VPt deposited on 3C-SiC(110) / ML-r2SCAN with HSE06 band edges (remark: this method failed a lab check) / Φ_Bn 0.66 eV